1. monolayer SnSe2 on NiAl(110): ML-r²SCAN+rVV10 with HSE06 band edges (remark: this method failed a lab check) n-type Schottky barrier 0.36 eV
2. NbSe<sub>2</sub>–ML MoSSe (S side down) interface: ML-r²SCAN+rVV10 with HSE06 band edges (remark: this method failed a lab check) n-type Schottky barrier 1.18 eV
3. Sn(101)–ML Bi<sub>2</sub>Te<sub>3</sub> interface: ML-r²SCAN+rVV10 with HSE06 band edges (remark: this method failed a lab check) n-type Schottky barrier -0.65 eV
4. TaC(100)–ML MoSi<sub>2</sub>N<sub>4</sub> interface: ML-r²SCAN+rVV10 with HSE06 band edges (remark: this method failed a lab check) n-type Schottky barrier 0.01 eV
5. NbSe<sub>2</sub>–ML MoSi<sub>2</sub>N<sub>4</sub> interface: ML-r²SCAN+rVV10 with HSE06 band edges (remark: this method failed a lab check) n-type Schottky barrier 1.90 eV
6. monolayer SnS2 on TiN(100): ML-r²SCAN+rVV10 with HSE06 band edges (remark: this method failed a lab check) n-type Schottky barrier 0.13 eV
7. Ni(100)–ML MoS<sub>2</sub> interface: ML-r²SCAN+rVV10 with HSE06 band edges (remark: this method failed a lab check) n-type Schottky barrier 0.82 eV
8. In(001)–ML WSSe (S side down) interface: ML-r²SCAN+rVV10 with HSE06 band edges (remark: this method failed a lab check) n-type Schottky barrier 0.36 eV